Approximate values: calculated results with some random noise added.

For the ε(+/0) − Ev of a Sc-for-Hf substitution next to a missing O atom in polar orthorhombic hafnium oxide (Pca21, no. 29), approximate PBE0 yields about 4.76 eV.
Evaluating the valence band offset of GaAs with respect to Ge for the interface of GaAs on Ge(110) with approximate DFT-HSE06 gives -0.44 eV.
With approximate r2SCAN (VASP, relaxed), the n-SBH change for B replacing Ge in layer 1 at an amorphous Ti0.62(Si,Ge)0.38 contact to Si0.5Ge0.5 (sample 4, site 4, nearest neighbours: 5 Ti, 1 Ge, 1 Si) is about 0.12 eV.
We consider migration of the Ga_Au–V_Au pair in fcc gold, for which the approximate DFT-r2SCAN formation energy of a vacancy is 0.05 eV.
The approximate r2SCAN with HSE06 band edges data give the Schottky barrier height for holes for the interface between Mg3La and AlN(10-10) (remark: this method failed its lab check) as 3.44 eV.
